Surrogate-model predictions

With ML-estimated r2SCAN+rVV10, we obtain for Pnma IrGe(011) on R-3m PdCoO2(0001) a work of interfacial separation of 3.95 J/m^2. Calculations on cubic YB12(100)/cubic TbHg(110) with ML-estimated r2SCAN+rVV10 yield a work of interfacial separation of 2.76 J/m^2. Calculations on cubic LuMg(111)/cubic Li2Te(110) with ML-estimated r2SCAN+rVV10 (remark: this method failed a lab check: work of separation) yield a work of interfacial separation of 0.94 J/m^2. With ML-estimated r2SCAN+rVV10, we obtain for orthorhombic Cu2SnTe3(010)/delafossite PtCoO2(01-12) a work of interfacial separation of 1.21 J/m^2. With ML-estimated r2SCAN+rVV10, we obtain for GdFeO3-type SrRuO3(010)/orthorhombic FeP2(101) (remark: this method failed a lab check: work of separation) a work of interfacial separation of 3.03 J/m^2. With ML-estimated r2SCAN+rVV10, we obtain for I4/mmm HfH2(101) on C2/m Ca3V2O8(11-2) (remark: this method failed a lab check: work of separation) a work of interfacial separation of 1.34 J/m^2. With ML-estimated r2SCAN+rVV10, we obtain for I4/mmm Pt2Si(112) on I-42d CdSiAs2(110) (remark: this method failed a lab check: work of separation) a work of interfacial separation of 1.86 J/m^2. Calculations on hexagonal Be(10-10)/monoclinic V2O5(001) with ML-estimated r2SCAN+rVV10 (remark: this method failed a lab check: work of separation) yield a work of interfacial separation of 1.93 J/m^2. With ML-estimated r2SCAN+rVV10, we obtain for FeSi-type PdGa(100)/rhombohedral LaAlO3(01-12) (remark: this method failed a lab check: work of separation) a work of interfacial separation of 1 J/m^2. With ML-estimated r2SCAN+rVV10, we obtain for Tl(0001) in contact with YB6(111) (calcium hexaboride structure) (remark: this method has passed no lab check, and failed one on pairs that react) a work of separation (WoS) of 0.74 J/m^2. Calculations on monoclinic Pt3Si(110)/hexagonal Cd(10-10) with ML-estimated r2SCAN+rVV10 yield a work of interfacial separation of 2.46 J/m^2. With ML-estimated r2SCAN+rVV10, we obtain for hexagonal Dy(0001)/rhombohedral RbDyO2(0001) (remark: this method failed a lab check: work of separation) a work of interfacial separation of 0.42 J/m^2. With ML-estimated r2SCAN+rVV10, we obtain for cubic ThN(111)/hexagonal ZrB2(0001) a work of interfacial separation of 4.84 J/m^2. With ML-estimated r2SCAN+rVV10, we obtain for cubic AlP(111)A/rhombohedral YOF(0001) a work of interfacial separation of 1.08 J/m^2. With ML-estimated r2SCAN+rVV10, we obtain for cubic TiRu(100)/cubic RuTe2(110) (remark: this method failed a lab check: work of separation) a work of interfacial separation of 3.39 J/m^2. With ML-estimated r2SCAN+rVV10, we obtain for P-3m1 Ta2C(01-11) on P4/mbm Nb3Si2(111) a work of interfacial separation of 4.28 J/m^2.